# Surrogate-model predictions for real and hypothetical materials (not first-principles results)

With ML-r2SCAN meta-GGA, we obtain for Sc₁₄Zn₇Cu₇Pd₅Au₄ (Cm, No. 8) an unscreened plasma frequency of 2.76 eV.

Calculations on glassy Zr-La-O-N (cation ratio Zr:La = 72:28, N/(N+O) = 0.15) with ML-r2SCAN+rVV10 (remark: a learned potential made the glass) yield a Young's modulus (Y) of 117 GPa.

With ML-HSE06 hybrid DFT, we obtain for Cs₂Sb₂Te₃S₃ (Pca2₁, No. 29) an ε_∞ of 6.67.

With ML-RPBE, we obtain for the (001) surface of HfCuGe (Pnma) a N adsorption energy (RPBE) of -1.55 eV.

With ML-r2SCAN meta-GGA, we obtain for CaGa2Sb2O7 (R32) a G-modulus of 23.9 GPa.

Calculations on the Si(B) defect in CaIn₃Ag₆B₅S₁₆ (P1, No. 1) with ML-DD-RSH-CAM (remark: further charges may be stable) yield a (+1/0) level relative to the valence band maximum of 2.52 eV.

With ML-r2SCAN meta-GGA, we obtain for a largely disordered Cu₃Zr gate electrode on Al₂O₃, with 2 interfacial O atoms per nm² (remark: a learned potential made the glass) an ideal work of separation with unrelaxed surfaces of 3.14 J/m2.

Calculations on LiGdNiSn (F4̄3m, No. 216) with ML-r2SCAN meta-GGA yield an average electron effective mass of 0.78 m₀.

Calculations on InAs/Zn0.4375Mg0.5625Se on GaSb(001) with ML-HSE06 with spin–orbit coupling (remark: this method failed a lab check) yield an E_v(InAs) - E_v(Zn₀.₄₃₇₅Mg₀.₅₆₂₅Se) of 1.13 eV.

Calculations on C13H12BF2As3 (P-1) with ML-r2SCAN+rVV10 yield a hole effective mass of 5.3 m₀.

Calculations on a MgSTe (Te content 75%)/In₀.₁₈₇₅Al₀.₈₁₂₅As₀.₇₅Sb₀.₂₅ heterostructure on ZnTe(001) with ML-HSE06 with spin–orbit coupling (remark: this method failed a lab check) yield an E_c(In₀.₁₈₇₅Al₀.₈₁₂₅As₀.₇₅Sb₀.₂₅) - E_c(MgS₀.₂₅Te₀.₇₅) of -0.44 eV.

With ML-r2SCAN meta-GGA, we obtain for amorphous Zn48Ge33W19 oxide (remark: a learned potential made the glass) an ε_s of 10.6.

With ML-r2SCAN meta-GGA, we obtain for Mg dissolved in Co (hcp) at 700 K a Gibbs free energy of grain boundary segregation of -0.46 eV.

With ML-HSE06 with spin–orbit coupling, we obtain for an InAs/ZnSeTe (Te content 50%) heterostructure on In₀.₂₅Al₀.₇₅As(001) (remark: this method failed a lab check) an E_v(InAs) - E_v(ZnSe₀.₅Te₀.₅) of 0.51 eV.

Calculations on the (201̄) surface of Zr₄In₃Sn₆ (Cm, No. 8) with ML-RPBE yield a H adsorption energy (RPBE) of -0.09 eV.

With ML-r2SCAN meta-GGA, we obtain for Hf₃IrGe₃ (C2/m, No. 12) a bulk modulus B_0 of 163 GPa.

With ML-r2SCAN+rVV10 with HSE06 band edges, we obtain for Fe(110) on AlN(11−20) (wurtzite structure) an n-type Schottky barrier height of 2.76 eV.

Calculations on the antifluorite Mg₂Si(111)/orthorhombic Sr₂PdO₃(001) heterojunction with ML-r2SCAN+rVV10 with HSE06 band edges yield an E_v(Mg₂Si) - E_v(Sr₂PdO₃) of 1.60 eV.

With ML-evGW0, we obtain for CaPm8Zn7P8O8 (P-1) (remark: 4f levels left out) an estimated electronic band gap of 1.82 eV.

With ML-r2SCAN+rVV10 with HSE06 band edges, we obtain for P42/mnm SnO2(100) on P-3m1 Mg3Sb2(10-11) an E_v(SnO₂) - E_v(Mg₃Sb₂) of -3.63 eV.

Calculations on a crystalline Pd gate electrode on Al₂O₃ with ML-r2SCAN meta-GGA (remark: a learned potential made the glass; this method failed a lab check) yield a metal gate effective work function of 5.33 eV.

With an ML model of a learned potential, we obtain for glassy Si-Mg-Sr-O-N (cation ratio Si:Mg:Sr = 82:13:5, N/(N+O) = 0.14) a ρ of 2.55 g/cm^3.

Calculations on the (111) surface of Si23B6 (Fm-3m) with an ML model of the study of adsorption in HSE06+D4 (starting from r2SCAN's structures) yield a ΔE_ads of H (HSE06-D4) of -0.92 eV.

With ML-r2SCAN+rVV10, we obtain for silver(I) fluorosulfate (C2/m, No. 12) (remark: without LO-TO splitting) a highest-frequency Γ mode without LO–TO splitting of 1257 1/cm.

With ML-r2SCAN+rVV10, we obtain for Ga₂Sn₂IBrCl₈ (P1̄, No. 2) an average electron effective mass of 1.22 m₀.

Calculations on the (100) surface of EuGeSbP₂Pd₄ (I4/mmm, No. 139) with ML-r2SCAN meta-GGA yield a work function Φ of 4.41 eV.

Calculations on a KTaO₃/PbHfO₃ heterostructure on CaSnO₃(001) with an ML model of a dielectric-dependent hybrid with spin–orbit coupling (remark: this method failed a lab check) yield an E_c(PbHfO₃) - E_c(KTaO₃) of 0.28 eV.

Calculations on a hexagonal Zn(0001)/cubic BaF₂(110) Schottky contact, fit 3 with ML-r2SCAN+rVV10 with HSE06 band edges (remark: this method failed a lab check) yield an n-type Schottky barrier height of 3.16 eV.

With ML-r2SCAN meta-GGA, we obtain for HfSnF₆ (Fm3̄m, No. 225) a G-modulus of 14.6 GPa.

With ML-HSE06 hybrid DFT, we obtain for InGe2Te6 (C2/c) an estimated electronic band gap of 0.00 eV.

Calculations on an In₀.₃₇₅Ga₀.₆₂₅As₀.₁₂₅Sb₀.₈₇₅/InAlAs (In content 75%) heterostructure on GaSb(001) with ML-HSE06 with spin–orbit coupling (remark: this method failed a lab check) yield an E_v(In₀.₃₇₅Ga₀.₆₂₅As₀.₁₂₅Sb₀.₈₇₅) - E_v(In₀.₇₅Al₀.₂₅As) of 0.67 eV.

With ML-r2SCAN+rVV10 with HSE06 band edges, we obtain for the Cr(Cu) defect in BiCuO₂ (P2₁/m, No. 11) (remark: further charges may be stable) a (+1/0) level relative to the valence band maximum of 1.47 eV.